{"formula": "intermetallic AlCoFePt", "sg": "Pmmm, #47", "xc": "ML-DFT-r2SCAN", "stiffness coefficient c66 [GPa]": 111}